Estimated by a model fitted to DFT

TiC(100) on top of Ba2Nb5O9(001) | ML-predicted r2SCAN+rVV10 | interface separation energy 2.52 J/m2
P6/mmm ThNi2(0001) on Fm-3m Rb2PtCl6(111) | ML-predicted r2SCAN+rVV10 (remark: this method failed a lab check: work of separation) | interface separation energy 2.33 J/m2
Au(100) on top of ZnGeP2(100) | ML-predicted r2SCAN+rVV10 (remark: this method failed a lab check: work of separation) | interface separation energy 1.74 J/m2
CoGa3(111) on top of FeNi3(111) | ML-predicted r2SCAN+rVV10 | interface separation energy 3.25 J/m2
Ag2BaSnSe4(010) on top of Bi2O3(10-1) | ML-predicted r2SCAN+rVV10 | interface separation energy 0.49 J/m2
V(110) on top of ZrSi2(021) | ML-predicted r2SCAN+rVV10 | interface separation energy 4.23 J/m2
TaB2(0001) on top of Hf5Al3N(0001) | ML-predicted r2SCAN+rVV10 | interface separation energy 4.87 J/m2
NiSb2(010) on top of Cu2CdSnS4(001) | ML-predicted r2SCAN+rVV10 (remark: this method failed a lab check: work of separation) | interface separation energy 0.58 J/m2